Properties predicted by machine learning (not calculations)

| formula | space group | theory | remark | highest optical phonon frequency at Γ [1/cm] |
|---|---|---|---|---|
| RbCaIBr2 | P4mm | ML-r2SCAN+rVV10 | without LO-TO splitting | 217 |
| trigonal Ge3Te8Zn2 | P3121, trigonal | ML-r2SCANh | without LO-TO splitting | 248 |
| monoclinic GeMgO5Sn | P2/c, monoclinic | ML-r2SCAN | without LO-TO splitting | 844 |
| rhombohedral CaCu7Ir2O12 | R32, rhombohedral | ML-PBEsol+U | without LO-TO splitting | 655 |
| monoclinic IrO8Pt3 | Cm, monoclinic | ML-r2SCAN | without LO-TO splitting | 676 |
| triclinic Al2In4Mn3O15 | P-1, triclinic | ML-r2SCAN | without LO-TO splitting | 773 |
| orthorhombic B4CrTb | Pbam, orthorhombic | ML-r2SCAN | without LO-TO splitting | 911 |
| monoclinic CrMn6O7 | C2/m, monoclinic | ML-r2SCAN+U | without LO-TO splitting | 542 |
| cubic O8Ti3Zr | Fm-3m, cubic | ML-r2SCAN | without LO-TO splitting | 778 |
| orthorhombic Fe2O8SrTi2 | Pmn21, orthorhombic | ML-r2SCAN+U | without LO-TO splitting | 808 |
| hexagonal CeO6PtRa2 | P63/mmc, hexagonal | ML-r2SCAN+U | without LO-TO splitting | 722 |
| rhombohedral F6PdRa | R-3, rhombohedral | ML-r2SCAN | without LO-TO splitting | 587 |
| rhombohedral AlB2NdO6 | R-3, rhombohedral | ML-r2SCAN | without LO-TO splitting | 1281 |
| monoclinic MnSTe4Zn4 | C2, monoclinic | ML-r2SCAN | without LO-TO splitting | 284 |
| LiGaS2 | Pna21 | ML-r2SCAN | without LO-TO splitting | 410 |
| tetragonal Bi2Ru2Y | I4/mmm, tetragonal | ML-r2SCAN | without LO-TO splitting | 219 |
| Ba2MgTeO6 | C2/m | ML-r2SCAN | without LO-TO splitting | 742 |
| Ca6Be3P4N2 | Pmm2 | ML-r2SCAN | without LO-TO splitting | 878 |
| monoclinic AgCe2Li3S6 | C2/m, monoclinic | ML-r2SCAN | without LO-TO splitting | 333 |
| cubic AlFeRhZr | F-43m, cubic | ML-r2SCAN | without LO-TO splitting | 294 |
| tetragonal O6SbScTi | I4122, tetragonal | ML-r2SCANh | without LO-TO splitting | 802 |
| rhombohedral B2CdCl4Cs2O6Zn3 | R32, rhombohedral | ML-r2SCANh | without LO-TO splitting | 1337 |
| orthorhombic MnRbSe3Y | Cmcm, orthorhombic | ML-r2SCAN+rVV10 | without LO-TO splitting | 257 |
| RbPb(NO2)3 | R3 | ML-r2SCAN | without LO-TO splitting | 1372 |
| ScInS2 | C2/m | ML-r2SCAN+rVV10 | without LO-TO splitting | 341 |
| tetragonal Ba2Ca2OP2 | I4/mmm, tetragonal | ML-r2SCAN+rVV10 | without LO-TO splitting | 360 |
| orthorhombic strontium bromide fluoride (SrBrF) | Pnma, orthorhombic | ML-r2SCAN+rVV10 | without LO-TO splitting | 305 |
| tetragonal HgMg2Se5Sn2 | I-4m2, tetragonal | ML-r2SCANh | without LO-TO splitting | 286 |
| Pd3As | P2/m | ML-r2SCAN | without LO-TO splitting | 239 |
| monoclinic Ga2MnS2Se2 | C2, monoclinic | ML-r2SCAN+rVV10 | without LO-TO splitting | 337 |
| Ta4AuRh | P4/mcc | ML-r2SCAN | without LO-TO splitting | 262 |
| orthorhombic CY3 | Pnma, orthorhombic | ML-r2SCAN | without LO-TO splitting | 389 |